Estimates for ideal, clean interfaces

Calculations on a film of Cmcm Pd3Te2(010) on P-3m1 Pr2O2Se(01-11) with ML-estimated r²SCAN+rVV10 (remark: this method failed a lab check: work of separation) yield a work of separation W_sep of 1 J m⁻².